Predictions of a model fitted to DFT for possibly hypothetical materials (not simulated directly).

[ML-r2SCAN+rVV10 shifted to the HSE06 gap] C26H28CoAs6O8 (P-1): ideal solar cell efficiency η (thickness L = 0.5 μm, direct absorption) = 0.5 %